Properties predicted by machine learning for possibly hypothetical materials (not simulated directly):

With ML-r2SCAN+rVV10 with HSE06 band edges, we obtain for a Mg-on-Sr substitution (MgSr) in Cl2H2Sr (space group C2/m) (remark: further charges may be stable) a transition level above valence band (+1/0) of 1.46 eV. With ML-HSE06, we obtain for antisite Te on the Li sublattice (TeLi) in BiLaLi2Te (space group R-3m) (remark: further charges may be stable) a transition level above valence band (+1/0) of 0.57 eV. Calculations on a Cl-on-O substitution (ClO) in Ba3In2O6 (space group I4/mmm) with ML-HSE06 (remark: further charges may be stable) yield a transition level above valence band (+1/0) of 2.09 eV. With ML-DD-RSH-CAM, we obtain for an interstitial H atom (H_i) in Dy3S6Sc (space group Ia-3) (remark: further charges may be stable; 4f levels left out) a transition level above valence band (+1/0) of 2.47 eV. Calculations on a Dy-on-Be substitution (DyBe) in Be3In2P4 (space group Pnnm) with ML-HSE06 (remark: further charges may be stable; 4f levels left out) yield a transition level above valence band (+1/0) of 1.19 eV. Calculations on a Gd-on-Cd substitution (GdCd) in Cd2O3Zn (space group Imm2) with ML-DD-RSH-CAM (remark: further charges may be stable; 4f levels left out) yield a transition level above valence band (+1/0) of 1.89 eV. With ML-r2SCAN with HSE06 band edges, we obtain for a Sb-on-Ge substitution (SbGe) in CaGeO5Si (space group C2/c) (remark: further charges may be stable) a transition level above valence band (+1/0) of 4.58 eV. With ML-r2SCAN with HSE06 band edges, we obtain for an interstitial H atom (H_i) in orthorhombic tritantalum pentanitride (remark: further charges may be stable) a transition level above valence band (+1/0) of 2.28 eV. Calculations on a Sn-on-Bi substitution (SnBi) in bismuth antimonate (space group C2/c) with ML-r2SCAN with HSE06 band edges (remark: further charges may be stable) yield a transition level above valence band (+1/0) of 1.73 eV. With ML-HSE06, we obtain for a Cl-on-S substitution (ClS) in calcium thiocyanate (space group C2/c) (remark: further charges may be stable) a transition level above valence band (+1/0) of 1.51 eV. Calculations on a Mn-on-Sr substitution (MnSr) in O3Sr2Zn (space group Pnma) with ML-HSE06 (remark: further charges may be stable) yield a transition level above valence band (+1/0) of 1.51 eV. With ML-r2SCAN with HSE06 band edges, we obtain for H vacancy in RaTcH9 (space group P63/mmc) (remark: further charges may be stable) a transition level above valence band (+1/0) of 3.00 eV. With ML-r2SCAN with HSE06 band edges, we obtain for O vacancy in C13H17NO4S (space group P21) (remark: further charges may be stable) a transition level above valence band (+1/0) of 0.51 eV. Calculations on a Ru-on-Zn substitution (RuZn) in zinc germanium diphosphide (space group I-42d) with ML-r2SCAN with HSE06 band edges (remark: further charges may be stable) yield a transition level above valence band (+1/0) of 0.55 eV. Calculations on a vacant S site (VS) in Ho2S2Te (space group P-3m1) with ML-HSE06 (remark: further charges may be stable; 4f levels left out) yield a transition level above valence band (+1/0) of 1.88 eV. With ML-HSE06, we obtain for As vacancy in Sr3Al3As5 (space group R-3c) (remark: further charges may be stable) a transition level above valence band (+1/0) of 1.38 eV.